Estimates for ideal, clean interfaces

{"compound": "Pnma Cr3C(001) deposited on P21/m TiS3(001)", "method": "ML-estimated r2SCAN+rVV10", "remark": "this method failed a lab check: work of separation", "work of separation per unit area [J m⁻²]": 4.74}